Machine-learning estimates, not calculations

{"formula": "wurtzite GaN", "sg": "P63mc", "case": "1NN complex of substitutional Mn on the Ga site with the Ta-on-Ga substitution", "xc": "ML-HSE06", "reaction energy gain for Mn_Ga(-1) + Ta_Ga(+2) → Mn_Ga–Ta_Ga(+1) [eV]": 1.19}
{"formula": "α-quartz SiO2", "case": "single Ge atom replacing Si adjacent to an extra Cu atom between lattice sites", "xc": "ML-predicted HSE06", "binding energy of the +1 complex [eV]": 0.1}
{"formula": "diamond-cubic Ge", "sg": "Fd-3m", "case": "Mg on Ge's site next to Sb on Ge's site", "xc": "ML-predicted HSE06", "equilibrium binding energy at mid-gap [eV]": 0.81}
{"formula": "BeO", "sg": "P63mc", "case": "interstitial Au [+1], wurtzite", "xc": "surrogate HSE06", "hopping barrier for long-range diffusion [eV]": 0.92}
{"formula": "Hf0.5Zr0.5O2 in hafnia's polar orthorhombic form, with Hf and Zr in alternate (001) planes", "case": "Ta on the Hf sublattice next to Mn at a site normally held by Zr", "xc": "ML-estimated HSE06", "charge-conserving binding energy for Mn_Zr(+2) + Ta_Hf(+1) → Mn_Zr–Ta_Hf(+3) [eV]": -0.1}
{"formula": "diamond cubic Si", "sg": "Fd-3m", "case": "single Co interstitial as a nearest neighbour of a single Cr interstitial", "xc": "estimated HSE06", "binding energy associated with Co_i(0) + Cr_i(+1) → Co_i–Cr_i(+1) [eV]": 0.58}
{"formula": "litharge-type SnO", "case": "O vacancy paired with interstitial Mn", "xc": "ML-estimated HSE06", "complex binding energy for total charge +3 [eV]": 0.93}
{"formula": "rutile GeO2", "sg": "P42/mnm", "case": "C on Ge's site next to Te on O's site", "xc": "estimated HSE06", "binding energy at E_F = the valence band's top [eV]": 2.39}
{"formula": "wurtzite AlN", "case": "Ag occupying one Al site immediately neighbouring one As atom in place of a host N atom", "xc": "ML-HSE06", "association energy for Ag_Al(+1) + As_N(+2) → Ag_Al–As_N(+3) [eV]": 3.46}
{"formula": "InGaZnO4", "sg": "P2/m", "case": "La on Ga's site next to Li on Ga's site, an ordered alloy", "xc": "ML-predicted HSE06", "binding energy (positive if they attract) (Fermi level at the conduction band's bottom) [eV]": 0.25}
{"formula": "ZnSe", "case": "Zr in interstitial configuration in charge state +2, zinc-blende", "xc": "ML-predicted r2SCAN", "migration enthalpy [eV]": 1.32}
{"formula": "zircon, ZrSiO4", "case": "substitutional magnesium on the zirconium sublattice paired with interstitial cobalt", "xc": "ML-predicted HSE06", "fixed-charge binding energy (q = +1) [eV]": 2.95}
{"formula": "SiC", "sg": "P63mc", "case": "interstitial W diffusion, 4H, charge +4", "xc": "surrogate r2SCAN", "migration enthalpy [eV]": 2.16}
{"formula": "zinc-blende SiGe", "case": "complex of antimony at a silicon site and a Li_i interstitial, an ordered alloy", "xc": "surrogate HSE06", "remark": "shallow levels aren't counted", "(+2/0) level measured from the valence band maximum [eV]": 0.9}
{"formula": "Cu2O", "sg": "Pn-3m", "case": "boron substituting for copper next to interstitial nitrogen", "xc": "estimated HSE06", "stabilization energy of the pair in B_Cu(+1) + N_i(0) → B_Cu–N_i(+1) [eV]": 2.09}
{"formula": "Sc2O3", "case": "Na_Sc–V_Sc pair with charge -5, bixbyite", "xc": "estimated r2SCAN", "migration barrier [eV]": 2.34}
{"formula": "β-Ga2O3", "case": "silicon on the gallium site next to a lithium interstitial", "xc": "estimated HSE06", "binding energy (positive if they attract) (Fermi level at the host's own trapped hole's level) [eV]": -0.36}
{"formula": "wurtzite ZnO", "case": "one Ca atom in place of a host Zn atom with substitutional Li on the Zn site as its nearest neighbour", "xc": "ML-estimated HSE06", "binding energy for E_F pinned at the valence band's top [eV]": 0.18}
{"formula": "α-Al2O3", "case": "interstitial Co immediately neighbouring C substituting for Al", "xc": "surrogate HSE06", "binding energy for E_F pinned at the valence band's top [eV]": -0.24}
{"formula": "bixbyite In2O3", "case": "iodine at an oxygen site next to magnesium in place of one indium atom", "xc": "ML-predicted HSE06", "pair binding energy (I_O(+1) + Mg_In(-1) → I_O–Mg_In(0)) [eV]": 1.02}
{"formula": "rock-salt MgO", "case": "Mn_i defect paired with the Al-on-Mg substitution at nearest-neighbour distance", "xc": "surrogate HSE06", "binding energy (positive if they attract) (Al_Mg(+1) + Mn_i(+4) → Al_Mg–Mn_i(+5)) [eV]": -1.27}
{"formula": "zinc-blende GaAs", "case": "Ba substituting for Ga paired with interstitial F at nearest-neighbour distance", "xc": "estimated HSE06", "remark": "shallow levels aren't counted", "+1/0 thermodynamic level below the CBM [eV]": 1.35}
{"formula": "monoclinic HfO2", "case": "vacancy on the Hf sublattice adjacent to the Cu interstitial", "xc": "ML-HSE06", "remark": "shallow levels aren't counted", "transition level for -2/-3 relative to the VBM [eV]": 3.59}
{"formula": "tetragonal ZrO2", "case": "interstitially diffusing Au with charge -1", "xc": "estimated HSE06", "migration barrier [eV]": 1.32}
{"formula": "tetragonal SrTiO3", "case": "substitutional Mg on the Ti sublattice beside substitutional Ga on the Ti sublattice", "xc": "estimated HSE06", "remark": "shallow levels aren't counted", "thermodynamic charge transition level (+1/0) from the valence band [eV]": 0.49}
{"formula": "bulk hexagonal BN", "case": "single Ta atom replacing B and a single Be atom replacing B on neighbouring sites", "xc": "ML-predicted HSE06", "binding energy evaluated at the valence band's top [eV]": 1.44}
{"formula": "CaF2", "sg": "Fm-3m", "case": "diffusing Pt interstitials, q = +2, fluorite-type", "xc": "surrogate r2SCAN", "energy barrier for diffusion (excluding formation) [eV]": 2.09}
{"formula": "rutile TiO2", "case": "Ge occupying one Ti site immediately neighbouring an interstitial H atom", "xc": "estimated HSE06", "remark": "shallow levels aren't counted", "ε(+1/0) above the valence band maximum [eV]": 3.2}
{"formula": "A-La2O3", "case": "Be substituting for La as a nearest neighbour of an interstitial C atom", "xc": "ML-estimated HSE06", "remark": "shallow levels aren't counted", "transition level above valence band (+4/+3) [eV]": 0.29}
{"formula": "bulk 2H-WSe2", "case": "C on W's site next to Re on W's site", "xc": "estimated HSE06", "energy gain upon C_W(-1) + Re_W(+1) → C_W–Re_W(0) [eV]": 0.45}
{"formula": "diamond (C)", "case": "nearest-neighbor pair of palladium substituting for carbon and boron replacing a carbon atom", "xc": "ML-estimated HSE06", "binding energy (Fermi level at the valence band's top) [eV]": 3.16}
{"formula": "InP", "case": "-1 state of I on the P site paired with a P vacancy, zinc-blende", "xc": "surrogate HSE06", "migration energy [eV]": 2.61}